Machine-learning estimates, not calculations

Task: estimate the surrogate r²SCAN+rVV10 result for the tetragonal Pd4Se (001)/fcc Th (100) interface.
Answer: work of separation 4.68 J/m²

Task: estimate the surrogate r²SCAN+rVV10 result for P-6m2 TaN(10-10) on I4/mcm Ni2B(101).
Answer: work of separation 2.27 J/m²

Q: What does surrogate r²SCAN+rVV10 give for the monoclinic Ni3Sn4 (001)/tetragonal InGaAs2 (100) [zincblende (110)] interface (remark: this method failed a lab check: work of separation)?
A: The work of separation is 1.24 J/m².

Q: What does surrogate r²SCAN+rVV10 give for the orthorhombic perovskite-type SrSnO3 (001)–Au (001) interface (remark: this method failed a lab check: a work of adhesion's change between two substrates)?
A: The work of separation is 1.24 J/m².

Q: What does surrogate r²SCAN+rVV10 give for the C (0001) (graphite type)–Ta (110) interface (remark: this method failed its lab check)?
A: The work of separation is 1.18 J/m².

Task: estimate the surrogate r²SCAN+rVV10 result for the marcasite-type CuSe2 (101)/orthorhombic GeS (100) interface (remark: this method failed a lab check: work of separation).
Answer: work of separation 0.34 J/m²

Q: What does surrogate r²SCAN+rVV10 give for the monoclinic TaSb2 (001)/trigonal AgScSe2 (10-12) interface (remark: this method failed a lab check: work of separation)?
A: The work of separation is 1.49 J/m².

Q: What does surrogate r²SCAN+rVV10 give for Fm-3m Cu(100) on Pnma Ni2Ge(100)?
A: The work of separation is 2.84 J/m².

Task: estimate the surrogate r²SCAN+rVV10 result for the body-centered tetragonal In (110)/orthorhombic ScAlN2 (010) [wurtzite (10-10)] interface (remark: this method failed a lab check: work of separation).
Answer: work of separation 1.38 J/m²

Q: What does surrogate r²SCAN+rVV10 give for the tetragonal Zr3Si (110)/tetragonal SnO (001) interface (remark: this method failed a lab check: work of separation)?
A: The work of separation is 2.14 J/m².

Task: estimate the surrogate r²SCAN+rVV10 result for the hexagonal WC (10-10)/hexagonal Li3As (10-11) interface (remark: this method failed a lab check: work of separation).
Answer: work of separation 1.45 J/m²

Task: estimate the surrogate r²SCAN+rVV10 result for the hexagonal Mg (0001)/cubic TmAu (111) interface.
Answer: work of separation 1.77 J/m²

Task: estimate the surrogate r²SCAN+rVV10 result for the hexagonal Ti2AlC (0001)/cubic CsBr (110) interface (remark: this method failed a lab check: work of separation).
Answer: work of separation 0.55 J/m²

Task: estimate the surrogate r²SCAN+rVV10 result for the fcc Ag (111)/γ′-Cu3Al (001) interface.
Answer: work of separation 2.39 J/m²

Q: What does surrogate r²SCAN+rVV10 give for Fm-3m Ir(110) on Fd-3m NdPt2(110)?
A: The work of separation is 4.7 J/m².

Q: What does surrogate r²SCAN+rVV10 give for the orthorhombic FeAl6 (001)/tetragonal Mo5Si3 (110) interface?
A: The work of separation is 3.65 J/m².